Estimates, from a fitted model

# ML-estimated atomic volume Ω [Å^3]; ML-estimated formation energy [eV/atom]; ML-estimated linear thermal expansion coefficient [10⁻⁶ K⁻¹]; ML-estimated Debye characteristic temperature [K]; ML-estimated shear modulus [GPa]
Y₂MoS₃O₁₂ (Pnma) | 13.19 -2.3 14 360 28.1
ReCaB | 17.07 -0.25 9 310 59
BaCuGe | 26.3 -0.45 15 210 21.8
Ba₂NBr | 29.1 -1.5 17 190 19.5
Ba₃CaAs₂O₉ | 15.57 -2.7 14 370 43.7
CdSb₂O₄ | 16.43 -1.4 10 220 18.1
Zn₂Hg₂CF₆ | 14.47 -1.9 20 220 19.6
AgH₂IO₅ | 11.88 -0.49 22 240 14.2
As3FeHo6Sb2 | 23.9 -1.3 11 250 47.2
CaSF | 17.47 -2.9 18 400 31.6
C4H4F2ICs | 16.12 -0.64 32 160 4.43
H₉C₆IN₂O₂ | 10.97 -0.23 28 250 6.1
CsCd₃.₂Zn₀.₈Ga₅S₁₂ | 23.7 -1.0 9 250 20.1
Fe₃Ni₂S₄ | 14.57 -0.52 14 360 46.9
SrSc₄S₇ | 21.2 -2.2 12 380 39.5
Ba₄LaAsO | 37.0 -1.4 19 150 13.1
KLaP2O7 | 14.45 -3.0 14 380 27.8
ScAu₂Cd | 18.36 -0.61 18 200 31.4
Li3Si2ClO8 | 12.00 -2.2 24 510 27.5
I₂Pb₇C₃N₆Cl₆ | 23.1 -0.41 22 150 11.7
FePb | 19.92 0.16 18 210 34.7
Rb₂MoF₆ | 17.27 -2.9 26 230 12.7
LiBa₃TaO₆ | 15.72 -3.1 14 310 44.9
CsTbHgTe₃ (Cmcm) | 36.7 -1.1 21 130 12.3